Surrogate-model predictions

α-Al2O3, Cu substituting for Al paired with Zr substituting for Al / ML-predicted HSE06 (remark: shallow levels aren't counted) / position of the +1/0 level above the VBM 1.1 eV